These calculated values have been blurred a little, so none is exact.

The value we adopt for the approximate r2SCAN lowest energy found at a separation of 3.8 Å relative to the nearest-neighbor pair (charge state -3) of the (Li_{Be} + v_{Be}) complex in wurtzite beryllium oxide (remark: Li_Be–v_Be can rearrange into a lower defect) is -0.53 eV.
Approximate r2SCAN puts the lowest energy found at a separation of 4.02 Å relative to the nearest-neighbor pair (charge state -4) for the (C_{O} + Mg_{Hf}) complex in monoclinic hafnium oxide (P21/c) at -0.7 eV.
The entry for the (Cd_{Ga} + v_{N}) complex in gallium nitride records the approximate r2SCAN lowest energy found at a separation of 3.73 Å relative to the nearest-neighbor pair (charge state +2) as 1.0 eV.
Property: lowest energy found at a separation of 4.67 Å relative to the nearest-neighbor pair (charge state 0); system: the (F_{O} + N_{O}) complex in cubic yttrium oxide; approximate r2SCAN value: about -0.04 eV.
For a system consisting of C on Ga's site next to C on N's site in wurtzite GaN (P63mc), the approximate r2SCAN lowest energy found at a separation of 3.73 Å relative to the nearest-neighbor pair (charge state 0) is about 1.2 eV.
The value we adopt for the approximate r2SCAN lowest energy found at a separation of 3.64 Å relative to the nearest-neighbor pair (charge state -1) of the (In_{Ga} + N_{O}) complex in β-gallium oxide is about -0.17 eV.
